Estimates, from a fitted model

For each compound: ML-estimated refraction index; ML-estimated band gap [eV]; ML-estimated Debye temperature Θ_D [K]; ML-estimated Young's modulus [GPa]; ML-estimated static dielectric constant
NaGaH₂CO₅ 1.6 5.7 438 68 6.9
Cs2NiRuF8 1.5 2.1 231 42.3 6.2
CaMn₃SeO₇ 1.9 2.8 419 100 11
Yb₀.₀₃Ba₀.₉₇Sr₂As₂ [P3̄m1] 3.0 1.4 205 47.4 17
Cs₂Ti₀.₉Sn₀.₁Br₆ 2.0 1.7 120 16.0 8
NaHo₃Al₃F₁₉ 1.4 10.7 412 97 6.5
Mg₃CuIrO₆ 1.9 1.0 478 173 11
NdBeFe2RhO7 2.4 1.4 482 183 17
La₂ZnSnO₆ 2.1 4.2 406 162 22
PbC₃F₁₄ 1.4 7.5 212 21.4 7.2
ErBi2IS4 3.3 1.3 195 53 38
BaLaGa3O7 1.9 4.6 378 117 14
K₂SnO₆ 1.6 4.0 310 49.7 7.6
MgTeS₄ 2.5 2.0 245 40.6 12
Cs2Ba2(SO4)3 1.6 7.3 244 37.1 7.9
ZnSn(GdO₃)₂ 2.0 4.6 405 172 18